Q: What does ML-r2SCAN+rVV10 with HSE06 band edges give for a Cl-for-S substitution (Cl_S) in rhombohedral LuRbS2 (R-3m) (remark: further charges may be stable)?
A: The (0/1+) charge transition level below the CBM is 0.05 eV.

Task: estimate the ML-r2SCAN with HSE06 band edges result for a Se-for-Sb substitution (Se_Sb) in tetragonal GaNi2Ti2Sb (I-42d) (remark: further charges may be stable).
Answer: (0/1+) charge transition level below the CBM 0.02 eV

Task: estimate the ML-DD-RSH-CAM result for O on P's site in RbMgP2 (P-62m) (remark: further charges may be stable).
Answer: (0/1+) charge transition level below the CBM 1.22 eV

Q: What does ML-r2SCAN+rVV10 with HSE06 band edges give for a F-for-Se substitution (F_Se) in orthorhombic ordered W0.5Mo0.5Se2 (Amm2) (remark: further charges may be stable)?
A: The (0/1+) charge transition level below the CBM is 0.82 eV.

Task: estimate the ML-HSE06 hybrid DFT result for interstitial H in MoO3 (P21/m) (remark: further charges may be stable).
Answer: (0/1+) charge transition level below the CBM 0.97 eV

Q: What does ML-DD-RSH-CAM give for a Mg-for-Ca substitution (Mg_Ca) in trigonal Ca2Na14O9 (P-3) (remark: further charges may be stable)?
A: The (0/1+) charge transition level below the CBM is 3.51 eV.

Q: What does ML-r2SCAN+rVV10 with HSE06 band edges give for a K vacancy (V_K) in hexagonal RuKO3 (P63/mmc) (remark: further charges may be stable)?
A: The (0/1+) charge transition level below the CBM is 1.74 eV.

Q: What does ML-r2SCAN+rVV10 with HSE06 band edges give for an I-for-Se substitution (I_Se) in hexagonal CdSe (P63mc) (remark: further charges may be stable)?
A: The (0/1+) charge transition level below the CBM is 0.02 eV.

Q: What does ML-r2SCAN with HSE06 band edges give for Hf on Mg's site in MgHfP2 (I-42d) (remark: further charges may be stable)?
A: The (0/1+) charge transition level below the CBM is 0.19 eV.

Q: What does ML-r2SCAN+rVV10 with HSE06 band edges give for the Li interstitial (Li_i) in orthorhombic SnMn2S4 (Cmmm) (remark: further charges may be stable)?
A: The (0/1+) charge transition level below the CBM is 0.04 eV.

Q: What does ML-r2SCAN with HSE06 band edges give for interstitial V in Sc3AlV4O16 (Pmm2) (remark: further charges may be stable)?
A: The (0/1+) charge transition level below the CBM is 0.84 eV.

Task: estimate the ML-r2SCAN with HSE06 band edges result for F on S's site in Ca4Al6S13 (I-43m) (remark: further charges may be stable).
Answer: (0/1+) charge transition level below the CBM 0.97 eV